Estimates, from a fitted model

For each compound: ML-estimated melting temperature T_m [K]; ML-estimated formation enthalpy [eV atom⁻¹]
Ni31Ge12 = 1299 -0.28
LiSeCSb = 739 -0.11
YbC3 = 1814 -0.15
In3S3As = 1191 -0.62
TmIn2 = 1412 -0.51
AlH9C3 = 304 -0.14
Rb3EuCl6 = 979 -2.3
BaCdGeSe4 (space group Ama2, No. 40) = 1202 -1.1
Cu3Se = 1119 -0.10